Approximate values: calculated results with some random noise added.

With approximate HSE06 + spin-orbit coupling, the segregation energy from the bulk for C_Ge at the a-Ti0.50(Si,Ge)0.50/Si0.5Ge0.5 contact (plane 4, site 3, 2 Ge + 2 Si neighbours, sample 1) is 0.26 eV.
Based on approximate r2SCAN (VASP, relaxed, spin orbit: False), the segregation energy from the bulk for Sb for Si in the film (site 2, with 3 Ti and 2 Si as neighbours) at a contact of amorphous Ti0.33Si0.67 on Si, sample 3 is estimated at about -1.14 eV.
Question: For As substituting for Si in plane 3 (site 4, 4 Si neighbors) at the a-Ti0.50Si0.50/Si interface, sample 26, what is the segregation energy from the bulk in approximate HSE06 + spin-orbit coupling? Answer: -0.1 eV.
Question: For S for Ge in plane 5 (site 3, with 1 Ge and 3 Si as neighbours) at a contact of amorphous Ti0.33(Si,Ge)0.67 on Si0.5Ge0.5, sample 4, what is the segregation energy from the bulk in approximate HSE06 + spin-orbit coupling? Answer: -0.18 eV.
For the segregation energy from the bulk for interstitial Al in the amorphous film of an a-Ti0.50Si0.50/Si contact (site 1, 2 Ti and 6 Si neighbors, wide sample 3), the approximate HSE06 (VASP, unrelaxed) value is 0.3 eV.
The entry for the S dopant occupying void site 3, surrounded by 3 Ti, 3 Ge and 1 Si atoms, in the film of amorphous-Ti0.50(Si,Ge)0.50-on-Si0.5Ge0.5 contact sample 3 records the approximate r2SCAN (VASP, relaxed) segregation energy from the bulk as about -1.52 eV.
The value we adopt for the approximate r2SCAN (VASP, relaxed) segregation energy from the bulk of As substituting for Si on the film side of the interface between Si and amorphous Ti0.50Si0.50 (sample 4, site 5, coordinated by 7 Ti and 1 Si) is about -0.84 eV.
According to approximate HSE06 + spin-orbit coupling, the segregation energy from the bulk for Sb substituting for Si in plane 5 (site 4, 4 Si neighbors) at the a-Ti0.50Si0.50/Si interface, sample 14 equals -0.3 eV.
For the segregation energy from the bulk of In in a void on the film side of the a-Ti0.50Ge0.50/Ge interface (sample 2, site 3, coordinated by 2 Ti and 8 Ge), approximate r2SCAN (Ansatz, on VASP's structure, k points: 4) yields about 0.0 eV.
Approximate r2SCAN (VASP, relaxed) | the selenium dopant replacing silicon at site 4 of plane 1, next to 4 Ti, 1 Ge and 2 Si atoms, at the interface between Si0.5Ge0.5 and amorphous Ti0.50(Si,Ge)0.50 (sample 2) | segregation energy from the bulk | about -1.61 eV
With the approximate HSE06 (VASP, unrelaxed, k points: 2) functional, the segregation energy from the bulk for Ga for Si in plane 1 (site 2, with 1 Ti, 2 Ge and 2 Si as neighbours) at a contact of amorphous Ti0.33(Si,Ge)0.67 on Si0.5Ge0.5, sample 2 works out to -0.40 eV.
For Ga substituting for Si in plane 3 (site 1, 4 Si neighbors) at the a-Ni0.50Si0.50/Si interface, sample 3, we find the approximate HSE06 + spin-orbit coupling segregation energy from the bulk to be -0.03 eV.
Turning to Si0.5Ge0.5 contacted by amorphous Ti0.50(Si,Ge)0.50 (wide sample 7) with Ga in place of Ge at site 5 of plane 3 (neighboring atoms: 2 Ge, 2 Si), the approximate HSE06 (Ansatz, unrelaxed) segregation energy from the bulk amounts to about -0.24 eV.
Note on the Sb-for-Si substitution in layer 1 of a-Ti0.50Si0.50/Si interface sample 10 (site 2, NN: 2 Ti + 2 Si): segregation energy from the bulk with approximate r2SCAN (VASP, relaxed) is about -1.47 eV.
[approximate r2SCAN (Ansatz, unrelaxed, k points: 4, spin orbit: False)] The segregation energy from the bulk for Sb for Si in plane 5 (site 1, with 4 Si as neighbours) at a contact of amorphous Ti0.50Si0.50 on Si, sample 14 is -0.03 eV.
The approximate r2SCAN (VASP, relaxed) segregation energy from the bulk for Sb substituting for Si in plane 1 (site 1, 4 Si neighbors) at the a-Ni0.50Si0.50/Si interface, sample 3 is -1.04 eV.
